Machine-learning estimates, not calculations

Crystal & Method & Remark & Result \\
\hline
film of Fm-3m ZrO2(111) on F-43m CdTe(111)B & ML-estimated r²SCAN+rVV10 & - & interface separation energy 0.32 J m-2 \\
film of Pm-3m HoRh(110) on Fm-3m Co2MnSi(110) & ML-estimated r²SCAN+rVV10 & - & interface separation energy 3.25 J m-2 \\
film of C2/m Nb6C5(11-1) on Fm-3m Ir(100) & ML-estimated r²SCAN+rVV10 & - & interface separation energy 4.51 J m-2 \\
film of P63/mmc Ti2GaN(0001) on F-43m LiAlSi(110) & ML-estimated r²SCAN+rVV10 & this method failed a lab check: work of separation & interface separation energy 3.17 J m-2 \\
Pb(111) deposited on GaN(11−20) & ML-estimated r²SCAN+rVV10 & this method failed its lab check & work of interfacial separation per unit area 0.8 J m-2 \\
film of Im-3m Mo(111) on Fm-3m LiBr(100) & ML-estimated r²SCAN+rVV10 & this method failed a lab check: work of separation & interface separation energy 0.82 J m-2 \\
film of Pm-3m YPt3(100) on Pm-3m Ca3SnO(110) & ML-estimated r²SCAN+rVV10 & this method failed a lab check: work of separation & interface separation energy 2.35 J m-2 \\
film of P63/mmc PtSb(10-10) on Cmcm YSi(111) & ML-estimated r²SCAN+rVV10 & - & interface separation energy 1.71 J m-2 \\